Rough figures, taken from calculations and perturbed at random

A Si dopant on a Hf site neighboring a Sr dopant on a Hf site (Si_Hf–Sr_Hf) in monoclinic HfO₂ [P2₁/c] was studied in approximate HSE06 (remark: the host may rearrange around Si_Hf–Sr_Hf(+1); a lower state of Si_Hf–Sr_Hf(+1) may be missing; the host may rearrange around Sr_Hf(0)), where its E_bind (positive means attraction) for Si_Hf (q = +1) + Sr_Hf (q = 0) ⇌ (Si_Hf–Sr_Hf) (q = +1) equals 2.29 eV.